Machine-learning estimates, not calculations

| Crystal | Theory | Remark | Result |
|---|---|---|---|
| Fm-3m TaN(100) on P6_3/mmc Dy(0001) | surrogate r²SCAN+rVV10 | - | interface separation energy 2.84 J/m2 |
| Cmcm SrSn(111) on Pm-3m BaMoO3(100) | surrogate r²SCAN+rVV10 | - | interface separation energy 1.67 J/m2 |
| Pm-3m BaNbO3(100) on P-3m1 Ta2C(0001) | surrogate r²SCAN+rVV10 | - | interface separation energy 2.67 J/m2 |
| P6_3/mmc Ru(10-10) on C2/m TiO(201) | surrogate r²SCAN+rVV10 | - | interface separation energy 4.13 J/m2 |
| R-3c LaCuO3(11-20) on Pnma GdScO3(100) | surrogate r²SCAN+rVV10 | this method failed a lab check: work of separation | interface separation energy 3.19 J/m2 |
| P-6m2 WC(10-10) on I4/mmm Ca4P2O(110) | surrogate r²SCAN+rVV10 | this method failed a lab check: work of separation | interface separation energy 1.14 J/m2 |
| Fm-3m Ca(111) on I4_1md NbAs(001) | surrogate r²SCAN+rVV10 | - | interface separation energy 2.36 J/m2 |
| P6_322 Ni3N(0001) on R-3m KLuS2(0001) | surrogate r²SCAN+rVV10 | this method failed a lab check: work of separation | interface separation energy 0.64 J/m2 |
| Fm-3m K2Pt(110) on Pbcn BiVO4(010) | surrogate r²SCAN+rVV10 | - | interface separation energy 0.78 J/m2 |
| Pm-3m Ca3PN(110) on Ia-3 AgSbF6(110) | surrogate r²SCAN+rVV10 | - | interface separation energy 2.2 J/m2 |
| P4/mmm CoPt(101) on P4_2/mnm RuO2(100) | surrogate r²SCAN+rVV10 | - | interface separation energy 2.27 J/m2 |
| Fm-3m TaN(100) on I4/mmm MoSi2(001) | surrogate r²SCAN+rVV10 | - | interface separation energy 3.39 J/m2 |
| Pnma NiGe(001) on Cmcm HfSi2(010) | surrogate r²SCAN+rVV10 | - | interface separation energy 3.05 J/m2 |
| Pnna GeAsSe(001) on P4_2/nmc ZrO2(001) | surrogate r²SCAN+rVV10 | - | interface separation energy 0.46 J/m2 |
| Fm-3m PrH2(111) on I4/mmm Sm2O2Te(101) | surrogate r²SCAN+rVV10 | this method failed a lab check: work of separation | interface separation energy 1.18 J/m2 |
| P4/mmm TaRu(101) on P6_3/mmc GaSe(0001) | surrogate r²SCAN+rVV10 | this method failed a lab check: work of separation | interface separation energy 0.9 J/m2 |
| CaWO4(001) with a Tl(0001) overlayer | surrogate r²SCAN+rVV10 | this method failed a lab check: a work of adhesion's change between two substrates | work of interfacial separation per unit area 0.36 J/m2 |
| Fm-3m Li3Sb(110) on P4_2/mnm ZnF2(100) | surrogate r²SCAN+rVV10 | - | interface separation energy 1.45 J/m2 |
| P2_1 Te2O5(001) on C2/c Nb2O5(100) | surrogate r²SCAN+rVV10 | - | interface separation energy 1.08 J/m2 |
| P-3m1 Mg3Sb2(0001) on P-4m2 AlInP2(100) [zincblende (110)] | surrogate r²SCAN+rVV10 | - | interface separation energy 1 J/m2 |
| P4/mmm TaRu(111) on Cmcm Nb2B3(010) | surrogate r²SCAN+rVV10 | - | interface separation energy 4.36 J/m2 |
| Pm-3m BaNbO3(100) on Pm-3m Cu3Au(100) | surrogate r²SCAN+rVV10 | - | interface separation energy 1.82 J/m2 |
| P6_3/mmc InSe(0001) on R-3m SrZrN2(10-14) | surrogate r²SCAN+rVV10 | - | interface separation energy 0.57 J/m2 |
| I4/m Nb5Se4(100) on Ibam Ba2ZnSb2(010) | surrogate r²SCAN+rVV10 | this method failed a lab check: work of separation | interface separation energy 0.3 J/m2 |